Output of a DFT surrogate (not calculations):

At the ML-r2SCAN level, SnIr$_4$Zr$_3$ in Pmmm shows an optical dielectric constant (real part, 633 nm) of 7.7.
At the ML-r2SCAN level, Ga$_2$Cu$_2$LaBa in P$\bar{3}$m1 shows an optical dielectric constant (real part, 633 nm) of -7.3.
At the ML-r2SCAN level, SnRh$_5$YP$_2$ in P4/mmm shows an optical dielectric constant (real part, 633 nm) of -3.3.
According to ML-r2SCAN, Pd$_2$ZnPt$_3$V$_3$ in Amm2 has an optical dielectric constant (real part, 633 nm) of 2.3.
According to ML-r2SCAN+rVV10, Sn2NiCuSb2 in P-6m2 has an optical dielectric constant (real part, 633 nm) of -13.6.
According to ML-r2SCAN, MgCu4P in F-43m has an optical dielectric constant (real part, 633 nm) of -2.7.
At the ML-r2SCAN+U level, CoMn$_2$Sr$_3$O$_9$ in P$\bar{3}$m1 shows an optical dielectric constant (real part, 633 nm) of 6.4.
At the ML-r2SCAN level, GaRu$_3$Sc$_4$ in R$\bar{3}$m shows an optical dielectric constant (real part, 633 nm) of -1.2.
According to ML-r2SCAN, Rh$_3$Cr$_4$V$_4$Al$_8$Ti$_{18}$ in P$\bar{4}$m2 has an optical dielectric constant (real part, 633 nm) of 4.1.
At the ML-r2SCAN level, Sr$_9$Mn$_2$Te$_{15}$W in P3m1 shows an optical dielectric constant (real part, 633 nm) of 6.1.
According to ML-r2SCAN, Hf9NbGa11Ir15 in Cmme has an optical dielectric constant (real part, 633 nm) of 12.1.
At the ML-r2SCAN+rVV10 level, Sb$_3$S in Pmm2 shows an optical dielectric constant (real part, 633 nm) of -14.1.